Estimates, from a fitted model

# ML-estimated thermal conductivity [W/(m K)]; ML-estimated formation enthalpy [eV/atom]
osmium disilicide 20 -0.39
Pr0.08Nd0.92SF 2.2 -3.29
Ca2Cu2Te2P2O13 2.0 -2.09
Er2ZnS4 2.9 -1.96
Pr2Pt7O4 12 -1.37
lithium pertechnetate (#88) 2.8 -1.70
titanium(IV) nitride 7.1 -1.55
SnRu0.08Ir0.92 12 -0.28
BaSiP2O8 (C2/c) 3.4 -2.98
Ag3NbS3.6Se0.4 0.66 -0.52
BaLaS3PbF (P4/nmm) 0.9 -2.26
K3CdF5 2.3 -2.81
InAs3 1.7 -0.09
Zn0.84Be0.16Se 4.7 -0.88
HfGaPt 5.3 -0.98
HfNiPb 5.8 -0.47